| compound | space group | method | hole mass [m_e] |
|---|---|---|---|
| monoclinic Ba2Sr2AsI2N | P21 | ML-r2SCAN+rVV10 | 4 |
| C14H12F2CaO6 | P21/c | ML-r2SCAN+rVV10 | 15 |
| CsGdHgS3 | Cmcm | ML-r2SCAN+rVV10 | 1.2 |
| CdIn4P4S | R3m | ML-r2SCAN+rVV10 | 0.6 |
| orthorhombic Sm3NS3 | Pnma | ML-r2SCAN meta-GGA | 1.5 |
| Li4SnBr6 | R-3c | ML-r2SCAN+rVV10 | 1.4 |
| Ba2Be2CuFeO6 | Pmc21 | ML-r2SCAN+U | 7 |
| tetragonal CsK2Ca2Cl7 | P-4m2 | ML-r2SCAN+rVV10 | 5 |